ML-DD-RSH-CAM with spin-orbit coupling predicts that orthorhombic Cd$_2$P$_2$Te (P222$_1$) has a predicted bandgap energy of 1.45 eV.
ML-HSE06 hybrid DFT gives monoclinic (NH$_4$)$_2$AsO$_3$F·H$_2$O (P2$_1$/c) a predicted bandgap energy of 6.25 eV.
ML-HSE06 hybrid DFT predicts that NbBrCl3 (P212121) has a predicted bandgap energy of 1.97 eV.
ML-HSE06+D3 predicts that rhombohedral Mn$_2$S$_3$ (R$\bar{3}$m) has a predicted bandgap energy of 0.00 eV.
ML-HSE06 hybrid DFT gives Y3PdPt2In3 (P-62m) a predicted bandgap energy of 0.00 eV.
ML-HSE06 hybrid DFT predicts that orthorhombic SrGe$_2$O$_5$ (Pnma) has a predicted bandgap energy of 4.88 eV.
ML-HSE06 hybrid DFT predicts that triclinic C$_{19}$F$_{25}$NO$_8$ (P1) has a predicted bandgap energy of 3.89 eV.
ML-HSE06 hybrid DFT predicts that monoclinic Ti$_3$V$_2$O$_{11}$ (C2/c) has a predicted bandgap energy of 3.22 eV.
ML-HSE06 hybrid DFT gives MnWO4 (C2/c) a predicted bandgap energy of 3.34 eV.
ML-HSE06 hybrid DFT gives monoclinic Bi$_7$InV$_{24}$O$_{72}$ (C2) a predicted bandgap energy of 3.72 eV.
ML-GW (G₀W₀@r2SCAN) predicts that Ge5Te4S (Imm2) has a predicted bandgap energy of 0.55 eV.
ML-HSE06 hybrid DFT predicts that monoclinic P$_2$S$_3$ (P2/c) has a predicted bandgap energy of 2.85 eV.